Rough figures, taken from calculations and perturbed at random

At the approximate HSE06 level, a single Ti atom replacing Hf with one Y atom in place of a host Hf atom as its nearest neighbour in polar orthorhombic HfO2 (Pca21) shows a pair binding energy for a Fermi level at mid-gap of 0.41 eV.

At the approximate HSE06 level, the 1NN complex of a single O vacancy with a vacancy on the O sublattice in β-Ga2O3 (C2/m) (remark: v_O–v_O(+4) has rearranged away from the named sites) shows a binding energy (Fermi level at the host's own trapped hole's level) of -0.74 eV.

At the approximate HSE06 level, the Al_Mg-N_O pair in rock-salt MgO shows an energy lowering upon pairing, Al_Mg(+1) + N_O(-1) → Al_Mg–N_O(0) of 0.87 eV.

According to approximate HSE06, a complex of a Ge_Si substitution and a Ti atom occupying a Si site in beta-Si3N4 has a binding energy (attraction positive) for Ge_Si(0) + Ti_Si(-1) → Ge_Si–Ti_Si(-1) of -0.02 eV.

At the approximate HSE06 level, Al on Si's site next to interstitial Ni in diamond cubic Si (Fd-3m) shows a fixed-charge binding energy for Al_Si(-1) + Ni_i(0) + h⁺ → Al_Si–Ni_i(0) of 0.79 eV.

According to approximate HSE06, substitutional Be on the Al site as a nearest neighbour of the V_Al defect in wurtzite AlN (remark: Be_Al–v_Al(+1) can rearrange into a lower defect; the host may rearrange around Be_Al–v_Al(+1); Be_Al–v_Al can rearrange into a lower defect) has a +1/0 level relative to the VBM of 1.71 eV.

According to approximate HSE06, the Mg_Si-P_Si complex in α-quartz SiO2 (P3221) has a binding energy for Mg_Si(-1) + P_Si(+1) → Mg_Si–P_Si(0) of 2.04 eV.

According to approximate r2SCAN, Br_i(+1) in Al2O3 (θ-phase) has a hopping barrier for long-range diffusion (along [0 1 0]) of 0.35 eV.

At the approximate HSE06 level, In_i in charge state +1 in bulk hexagonal BN shows a migration barrier (within the (0 0 1) plane) of 0.17 eV.

According to approximate HSE06, the O vacancy directly beside a single Y atom replacing Hf in HfZrO4 (Pc) (an ordered alloy) has a ε(+1/0) referenced to the valence band edge of 4.07 eV.

According to approximate HSE06, a vacant Si site directly beside Al at a site normally held by Si in 4H-SiC (remark: Al_Si–v_Si can rearrange into a lower defect; v_Si can rearrange into a lower defect) has a charge-conserving binding energy for Al_Si(-1) + v_Si(-2) → Al_Si–v_Si(-3) of -1.04 eV.

At the approximate HSE06 level, C on Ga's site next to a vacancy of N in wurtzite GaN (remark: C_Ga–v_N can rearrange into a lower defect) shows an association energy for C_Ga(+1) + v_N(+1) → C_Ga–v_N(+2) of 1.21 eV.